Read every value below as a machine-learned estimate of what the stated method would give, not as a calculation or measurement. Some random noise has been added.

Result for an extra Ni atom between lattice sites at the buried interface of TaAl3 (relaxed from COD 4312726)-covered Ge(110) (remark: an idealized interface), ML-predicted r2SCAN level, bulk-to-interface transfer energy (dopant energy at the best interface site minus that in the semiconductor): -1.2 eV.
What does ML-predicted HSE06 give for the association energy (energy released on pairing, with all species neutral) of the Br_Ge substitutional defect as a nearest neighbour of substitutional P in germanium? 1.4 eV.
Based on ML-predicted HSE06, the pair stabilization energy (energy saved by combining two neutral defects into a neutral complex) for the Ag_i defect and interstitial Pt on neighbouring sites in BAs (F-43m) is estimated at about 1.9 eV.
Using ML-predicted HSE06, we find that the binding energy (cost of moving the two defects far apart, all species neutral) for a defect pair in SiGe with the Na interstitial next to a single B atom replacing Si is 1.3 eV.
